junction between GaAs and In₀.₀₆₂₅Al₀.₃₁₂₅Ga₀.₆₂₅As₀.₈₇₅P₀.₁₂₅ on GaP₀.₈₇₅Sb₀.₁₂₅(110); ML-HSE06+SOC (remark: this method failed a lab check); electron barrier from the first layer into the second 0.00 eV
Pd(001) coating on RuO₂(100); ML-r2SCAN+rVV10 (remark: this method failed a lab check); work of separation 1.97 J/m²
LiIn₂Si₂N₅ [P2₁, No. 4]; ML-DFT-r2SCAN; mean lattice thermal conductivity with one isotope of each element at 300 K by the Boltzmann equation in r2SCAN 26.8 W/(m K)
Cs₂LiLaAt₆ [Fm3̄m, No. 225], astatine–cesium anti-site defect pair, charge: 0; ML-r2SCAN+rVV10; energy to exchange two nearby atoms 3.21 eV
BaHfWO6 [Amm2]; ML-DFT-HSE06; energy of formation -2.92 eV per atom
Ba₂Ca₂Au₄SeO₉ [Pmm2, No. 25]; ML-DFT-HSE06; predicted band gap 2.33 eV
rhodium ditelluride [P3̄m1, No. 164]; ML-DFT-r2SCAN; resistivity at 300 K 35.5 μΩ cm
ZrPd₃/AlN(0001) contact; ML-r2SCAN with HSE06 band edges (remark: this method failed a lab check); electron barrier 2.89 eV
Ir(001) coating on Sr-ended SrHfO₃(101); ML-r2SCAN+rVV10 with HSE06 band edges; electron barrier 2.65 eV
bismuth indium molybdenum oxide BiInMoO₆ [P3̄1c, No. 163], (101̄2)-oriented surface; ML-DFT-r2SCAN; ionization potential 6.61 eV
antiferroelectric PbZrO₃(100) with a cubic BeS(110) overlayer, lattice match 3; ML-r2SCAN+rVV10 with HSE06 band edges; valence offset (film less substrate) -0.81 eV
LiBaSr₂AuPd₂O₅Te₂ [I4̄m2, No. 119]; ML-DFT-r2SCAN; energy of formation -1.80 eV per atom
actinium nitride [P6₃mc, No. 186], Nᵢ defect; ML-r2SCAN with HSE06 band edges (remark: further charges may be stable); transition level above valence band (+1/0) 0.80 eV
Cd₂InGaGe₂N₆ [Pna2₁, No. 33]; ML-DFT-HSE06; energy of formation -0.09 eV per atom
lanthanum zinc germanide La₂Zn₅Ge [Cmcm, No. 63]; ML-DFT-r2SCAN; energy of formation -0.52 eV per atom
C8H7ClO3 [P21]; ML-r2SCAN+rVV10; mean electron mass 6.6 electron masses
Sr₅AuIn₄ intermetallic [P4/mmm, No. 123], indium vacancy hopping, path: the easiest; ML-r2SCAN on a learned potential's paths; migration barrier 0.87 eV
SrRbVS3 [C2/m]; ML-DFT-HSE06; predicted band gap 2.07 eV
In0.625Ga0.375P/Al0.3125Ga0.6875As on GaAs(001); ML-HSE06+SOC (remark: this method failed a lab check); hole barrier from the first layer into the second -0.25 eV
Bi2Te3S6O6 [P-3m1]; ML-DFT-r2SCAN; mean electron mass 0.45 electron masses
K2CsSbSe4 [I-42m]; ML-DFT-HSE06; predicted band gap 2.59 eV
IrSc gate electrode on SiO₂; ML-DFT-r2SCAN (remark: a learned potential made the glass); unrelaxed work of separation 2.39 J/m²
α-BaCu₂Se₂(001) with a trigonal SnS₂(0001) overlayer; ML-r2SCAN+rVV10 with HSE06 band edges; valence offset (film less substrate) -1.50 eV
RbAgO [I4/mmm], (101) surface, from the bulk band edges; ML-DFT-HSE06; ionization potential 3.58 eV
TiB2Ho2 [R-3m]; ML-DFT-r2SCAN; shear modulus 49 GPa
amorphous Nb50Hf50 oxide; ML-r2SCAN with HSE06's shift (remark: a learned potential made the glass; this method failed a lab check); predicted Tauc gap 4.29 eV
Ta₃Ir gate electrode on Al₂O₃; ML-DFT-r2SCAN (remark: a learned potential made the glass); unrelaxed work of separation 2.98 J/m²
Ca4MnZn2N3 [P4/mmm]; ML-r2SCAN, quasi-harmonic to first order; mean linear thermal expansion at 300 K by r2SCAN 13.9 10⁻⁶/K
Sr₃Mg₂Al₄Rh intermetallic [I4/mmm, No. 139], aluminum–strontium anti-site defect pair, charge: 0; ML-DFT-r2SCAN; energy to exchange two nearby atoms 2.13 eV
HfSi₂O₆ [Cm, No. 8]; ML-r2SCAN+U; mean electron mass 1.24 electron masses
ZnIn2SiAs4 [I-42m]; ML-r2SCANh; predicted band gap 1.27 eV
iridium [Fm3̄m, No. 225], isolated Ba solute atom; ML-DFT-r2SCAN; heat of solution from its element 5.51 eV